Properties predicted by machine learning for real and hypothetical materials (not first-principles results):

At the ML-r2SCAN+rVV10 level, V2HfS6 (C2/m) shows a spin polarisation of current of 76 %.

At the ML-r2SCAN+rVV10 shifted to the HSE06 gap level, CuLaBaSe3 (Pnma) shows a birefringence at long wavelengths of 0.068.